According to ML-r2SCAN+rVV10 with HSE06 band edges, SnO2(100) contacted by Ti6O(0001) (remark: this method failed a lab check) has a Schottky barrier height for electrons of -0.6 eV.

At the ML model of a learned potential level, non-crystalline arsenic-antimony-sulfur (14 at.% As, 25 at.% Sb and 61 at.% S) shows a mass per unit volume of 3.6 g/cm³.

According to ML-r2SCAN+rVV10, Ba2Hf3Mo6P2Ru2S9 (Pmn2_1) has a predicted bandgap energy of 0.0 eV.

According to ML-r²SCAN, CaLuHf17N16 (Cm) has an incompressibility of 242 GPa.

At the ML model of the study of adsorption in HSE06 (starting from r2SCAN's structures) level, the (0001) surface of ThRu3 (P63/mmc) shows an E_ads of CO (HSE06) of -2.3 eV.

According to ML-HSE, Ca6Sn2PCl (Fm-3m) has an optical dielectric constant of 12.

According to an ML model of a dielectric-dependent hybrid with spin–orbit coupling, the interface of NaTaO3 with KTa0.75Nb0.25O3, (001) orientation, at the in-plane lattice constant of SrTiO3 (remark: this method failed a lab check) has a conduction band step from NaTaO3 to KTa0.75Nb0.25O3 of -0.7 eV.

According to ML-r2SCAN+rVV10, Ru(10-11) on top of Li3P(10-11), lattice match 2 (remark: this method failed a lab check) has a separation work of 2.2 J/m².